Estimates, from a fitted model

# ML-estimated band gap [eV]; ML-estimated θ_D [K]; ML-estimated average volume per atom [Å³ per atom]; ML-estimated fusion temperature [K]
K3La0.9Ce0.1P2O8, 7.2 402 14.87 1532
YRbTe2O8, 3.1 331 14.76 1464
Ca1.92Sr0.08CoO2Cu2Se2, 1.9 257 15.69 1472
Cs2ZnI4, 4.4 95.2 47.1 736
Ag5SbS3.76O0.24, 1.5 148 20.7 880
CdMn2P2, 1.0 302 18.48 1363
Bi1.86Sb0.14YO4Cl, 2.4 299 16.49 1411
BaSe0.1S0.9, 3.6 238 32.7 2185
Ta3Ca2KO10, 3.9 415 13.80 1938
Mg1.3Ti0.7N2, 2.3 682 10.92 1960
CdNa2GeS4, 2.9 236 23.9 1098
Tm0.9Dy0.1CrO3, 3.2 527 10.84 2589
Na0.5GePb1.4Fe0.35S4, 1.6 209 24.1 1043
AlAs0.86P0.14, 2.1 401 22.3 1922
La3CuGeSe6.25Te0.75, 1.8 227 25.9 1435
NbAg3S4, 2.4 182 25.1 1146